- GaAsP (12.5% P)/Hg0.3125Zn0.6875S0.0625Se0.125Te0.8125 on a (001) GaAs substrate: ML-HSE06 with spin–orbit coupling (remark: this method failed a lab check) VBO (first layer − the second layer) -0.5 eV
- In0.1875Al0.0625Ga0.75As/GaAs on a (001) Si0.25Ge0.75 substrate: ML-HSE06 with spin–orbit coupling (remark: this method failed a lab check) VBO (first layer − the second layer) 0.1 eV
- Al0.6875Ga0.3125P/Si0.28125Ge0.71875 on Si(001): ML-HSE06 with spin–orbit coupling (remark: this method failed a lab check) VBO (first layer − the second layer) -1.3 eV
- InGaP (12.5% In)/In0.0625Ga0.9375As0.3125P0.6875 on a (001) Al0.625Ga0.375P substrate: ML-HSE06 with spin–orbit coupling (remark: this method failed a lab check) VBO (first layer − the second layer) -0.2 eV
- AlGaSb (12.5% Al)/Hg0.375Cd0.625S0.3125Te0.6875 on a (001) CdTe substrate: ML-HSE06 with spin–orbit coupling (remark: this method failed a lab check) VBO (first layer − the second layer) 0.6 eV
- AlGaP (12.5% Al)/InGaP (25% In) on a (001) AlAs substrate: ML-HSE06 with spin–orbit coupling (remark: this method failed a lab check) VBO (first layer − the second layer) 0.0 eV
- In0.0625Al0.5Ga0.4375As/HgMgS (6.25% Hg) on a (001) GaAs substrate: ML-HSE06 with spin–orbit coupling (remark: this method failed a lab check) VBO (first layer − the second layer) 2.1 eV
- In0.6875Ga0.3125P/ZnSe0.8125Te0.1875 on GaAs(110): ML-HSE06 with spin–orbit coupling (remark: this method failed a lab check) VBO (first layer − the second layer) 0.2 eV